Estimates, from a fitted model

# ML-estimated refractive index; ML-estimated band-gap energy [eV]; ML-estimated Debye temperature [kelvin]; ML-estimated zero-frequency dielectric constant; ML-estimated thermal conductivity [W/(m K)]
KAgSO4 | 1.61 4.7 268 8 1.06
Zr0.77Y0.23O1.893 | 2.12 5.2 562 23 2.15
GeH8Br6N2 | 1.78 3.3 184 5.5 1.02
Mg0.85Zn0.15O | 1.78 6.4 815 11 9.3
TlCoF3 | 1.78 4.0 306 11 2.07
CBr3 | 1.96 3.7 126 4.1 1.53
Na2PtCl6 | 1.81 2.0 175 5.9 1.19
Cs3CoC6As6 | 2.38 1.9 165 7.9 1.82